Surrogate-model predictions

Within ML-estimated HSE06, Sn migration by the interstitial mechanism in Cu2O (Pn-3m) (cuprite, charge +2) is found to have a rate-limiting migration barrier of 0.74 eV.
The Cl interstitial directly beside interstitial C in wurtzite AlN was studied in estimated HSE06 (remark: shallow levels aren't counted), where its thermodynamic charge transition level (+3/+2) from the valence band equals 0.99 eV.
Within estimated HSE06, the first-neighbour pair formed by an interstitial Ni atom and a vacant Hf site in monoclinic HfO2 is found to have a pair binding energy at total charge +1 of 3.6 eV.
Within estimated HSE06, Be at a site normally held by Si adjacent to the B_Si substitutional defect in 3C-SiC (remark: shallow levels aren't counted) is found to have a -2/-3 thermodynamic level (from VBM) of 2.05 eV.
One Cd atom in place of a host Zn atom and Mn on the Zn sublattice side by side in wurtzite ZnO was studied in ML-HSE06 (remark: shallow levels aren't counted), where its ε(+1/0) above the valence band maximum equals 1.01 eV.
Within ML-estimated HSE06, Be on Ga's site next to interstitial O in crystalline InGaZnO4, with Ga and Zn ordered in rows (remark: shallow levels aren't counted) is found to have a +2/+1 level, VBM-referenced of 0.07 eV.
A Re_Al substitution paired with a Li interstitial in θ-Al2O3 was studied in ML-estimated HSE06, where its binding energy (positive if they attract) (Fermi level at mid-gap) equals -0.52 eV.
Within surrogate HSE06, W occupying one Zr site with interstitial Be as its nearest neighbour in monoclinic ZrO2 (P21/c) is found to have an energy lowering upon pairing, W_Zr(+1) + Be_i(+2) → W_Zr–Be_i(+3) of -0.13 eV.